# Machine-learning estimates (not simulated directly)

ML-r2SCAN+rVV10 predicts that Pm-3m CoAl(100) on I41/amd MoB(001) (remark: this method failed a lab check) has a work of separation of 5.9 J/m².
ML-r2SCAN+rVV10 gives amorphous Zn0.56La0.25In0.19O1.22 (remark: a learned potential made the glass) a Young's modulus of 86 GPa.
ML-DFT-r2SCAN predicts that HoSe2 (space group P-1) (temperature: 300) has a mean lattice thermal conductivity with one isotope of each element at 300 K by the Boltzmann equation in r2SCAN of 2.3 W/(m K).
ML-r2SCAN+rVV10 with HSE06 band edges gives ZnSnO3(11-20) [R3c]/GaBO3(10-11) [R-3c] a valence offset (film less substrate) of 0.4 eV.
ML-DFT-HSE06 gives the (100) surface of Na2CuNbS4 (space group I-4) (from the bulk band edges) an ionization potential of 6.4 eV.
ML-DFT-r2SCAN gives K2MoAs2O9 (space group P-1) a static dielectric constant of 9.
ML-r2SCAN+rVV10 gives amorphous As34Te48Se18 (remark: a learned potential made the glass) a density of 5.2 g/cm³.
ML-DFT-r2SCAN predicts that the (10-10) face of Nb2Cr2HgC3 (space group P63/mmc) has a work function of 4.1 eV.